Machine-learning estimates, not calculations

the tetragonal CuMnAs(100)/cubic LaRh$_2$(100) interface was studied in ML-r2SCAN+rVV10, where its work of separation per unit area equals 2.93 J m⁻².
the tetragonal HfO$_2$(100)/orthorhombic Y$_3$GaO$_6$(110) interface was studied in ML-r2SCAN+rVV10, where its work of separation per unit area equals 2.12 J m⁻².